crystal & space group & theory & permittivity at 633 nm (ε1) \\
\hline
Mg5In4Al & P4/mmm & ML-r2SCAN & -24.0 \\
Cd8GaPd12Rh5 & P4mm & ML-r2SCAN & -7.4 \\